K14Rb2Li8AcLa7Cl48 (No. 2) was studied in ML-r²SCAN+rVV10, where its ΔHf equals -2.47 eV/atom. ZnCa2F12 (P-1) was studied in ML-HSE06, where its predicted VBM–CBM gap equals 2.81 eV.